Task: estimate the ML-r²SCAN with spin–orbit coupling result for double perovskite Sr2ZnUO6.
Answer: r²SCAN bandgap including SOC 1.7 eV

Q: What does ML-r2SCAN give for In2AgZn9 (space group P4/mmm, tetragonal)?
A: The longitudinal wave speed cL is 3.6 km s⁻¹.